Values estimated by a neural network for materials that may not exist.

Ag16In2Ca (R-3m) | ML-r²SCAN | longitudinal speed of sound 3.52 km s⁻¹
Ir2ScY (P4/mmm) | ML-r²SCAN | longitudinal speed of sound 4.45 km s⁻¹
Mg6SiBi (Amm2) | ML-r²SCAN | longitudinal speed of sound 4.38 km s⁻¹
ZrK2F6 (P2_1/c) | ML-r²SCAN | longitudinal speed of sound 3.64 km s⁻¹
NiZrWN4 (Cmcm) | ML-r²SCAN | longitudinal speed of sound 6.09 km s⁻¹
SnNiCa2P2 (P-1) | ML-r²SCAN | longitudinal speed of sound 4.88 km s⁻¹
Sc18V2Ge4Sb3Se9 (C2/m) | ML-r²SCAN | longitudinal speed of sound 5.53 km s⁻¹
CsBaCaH3S (I4mm) | ML-r²SCAN | longitudinal speed of sound 3.76 km s⁻¹